Q: What does ML-r2SCAN give for orthorhombic Y₄IrGe₃ (space group Pmm2, no. 25)?
A: The reflectance (λ = 450 nm) is 43.4 %.

Q: What does ML-r2SCAN give for tetragonal SrAlGeF (space group P4/nmm, no. 129)?
A: The reflectance (λ = 450 nm) is 41.7 %.

Task: estimate the ML-r2SCAN result for hexagonal Hf₄YC₃ (space group P6₃/mmc, no. 194).
Answer: reflectance (λ = 450 nm) 36.9 %

Q: What does ML-r2SCAN+rVV10 give for monoclinic Y₆SbS₅ (space group C2/m, no. 12)?
A: The reflectance (λ = 450 nm) is 18.7 %.

Q: What does ML-r2SCAN give for rhombohedral BaSr₂Al₉ (space group R-3m, no. 166)?
A: The reflectance (λ = 450 nm) is 64.2 %.

Task: estimate the ML-r2SCAN result for triclinic AuGeSrAl₃ (space group P-1, no. 2).
Answer: reflectance (λ = 450 nm) 55.5 %

Q: What does ML-r2SCAN give for Ca4Mn7Zn3Pd10 (space group Pm)?
A: The reflectance (λ = 450 nm) is 51.1 %.

Q: What does ML-r2SCAN give for MgNi3Ge2 (space group P6/mmm)?
A: The reflectance (λ = 450 nm) is 44.2 %.

Q: What does ML-r2SCAN give for monoclinic K₅F₆ (space group C2/m, no. 12)?
A: The reflectance (λ = 450 nm) is 5.0 %.

Task: estimate the ML-r2SCAN result for CaIrZnAu (space group Cmc21).
Answer: reflectance (λ = 450 nm) 52.6 %

Task: estimate the ML-r2SCAN result for DyGeCa (space group P-62m).
Answer: reflectance (λ = 450 nm) 46.1 %

Task: estimate the ML-r2SCAN result for rhombohedral CaLa₂Cu₂Al₇ (space group R-3m, no. 166).
Answer: reflectance (λ = 450 nm) 61.9 %

Task: estimate the ML-r2SCAN result for cubic SnVMoPt (space group F-43m, no. 216).
Answer: reflectance (λ = 450 nm) 57.0 %

Q: What does ML-r2SCAN give for hexagonal Ti₃Pt₂Al₃ (space group P-62m, no. 189)?
A: The reflectance (λ = 450 nm) is 51.3 %.

Task: estimate the ML-r2SCAN result for monoclinic AuAg₂In₂ (space group C2/c, no. 15).
Answer: reflectance (λ = 450 nm) 75.9 %

Q: What does ML-r2SCAN+rVV10 give for monoclinic La₄SbPS₂ (space group P2/m, no. 10)?
A: The reflectance (λ = 450 nm) is 28.8 %.